{"compound": "AgIr2Mg4", "space_group": "R-3m", "method": "ML-r²SCAN", "minimum unscreened ħω_p over polarizations [eV]": 4.12}